Estimates, from a fitted model

Under ambient conditions, Ga2TbC2 has an ML-estimated volume per atom of 14.2 Å³.
Under ambient conditions, P3Pt2 has an ML-estimated volume per atom of 15.8 Å³.
Under ambient conditions, AgAs12P4O12Cl (space group #159) has an ML-estimated volume per atom of 21 Å³.
Under ambient conditions, Mo2Tm has an ML-estimated volume per atom of 19.4 Å³.
Under ambient conditions, MgSb2H8I4N4 has an ML-estimated volume per atom of 20 Å³.
Under ambient conditions, PSeBr2C4 has an ML-estimated volume per atom of 22 Å³.
Under ambient conditions, Fe2Sc2Tb2S9 has an ML-estimated volume per atom of 20 Å³.
Under ambient conditions, Ce3Ni3Sn4 has an ML-estimated volume per atom of 23 Å³.
Under ambient conditions, Nb1.4Ta0.6CuC has an ML-estimated volume per atom of 13.3 Å³.
Under ambient conditions, GdH4Si4O7 has an ML-estimated volume per atom of 12.8 Å³.
Under ambient conditions, AlAg20BC6O has an ML-estimated volume per atom of 15.5 Å³.